Surrogate-model predictions for possibly hypothetical materials (not first-principles results).

compound, space group, theory, rigidity modulus [GPa]
Ti2NbMn3, P63/mmc, ML-GGA-PBEsol, 58
La3In2Ge2, C2/m, ML-r2SCAN meta-GGA, 33.3
V2CoMnAu, P-1, ML-r2SCAN meta-GGA, 63
BaRhSrAu, Pmmm, ML-r2SCAN meta-GGA, 19.5
ScNiPtCu, Pmmm, ML-r2SCAN meta-GGA, 74
MgZnB24C4, Imm2, ML-r2SCAN meta-GGA, 199
AuOsO4, Cmmm, ML-r2SCAN meta-GGA, 60
CaLa2ZnO5, I4/mcm, ML-r2SCAN meta-GGA, 55